## glassy S-Se-Ge (36 at.% Se and 5 at.% Ge, balance S)
ML-r²SCAN with HSE06's shift results
remark: a learned potential made the glass; this method failed a lab check
predicted optical band gap (Tauc): 1.99 eV

## Sb2Mo3As2S13 (Cmce)
ML-r²SCAN and r²SCAN+rVV10 results
ε_∞: 9.0

## glassy hafnium silicon zirconium oxide (Hf0.55Si0.35Zr0.1O2)
ML-r²SCAN+rVV10 results
remark: a learned potential made the glass
ρ: 6.44 g/cm3

## CdBe4Te5 (I-4m2), Li on Cd's site
an ML model of the study of a defect (r²SCAN+rVV10, against HSE06's band edges) results
remark: further charges may be stable
E_form (mid-gap Fermi level, growth conditions favoring the defect): -0.62 eV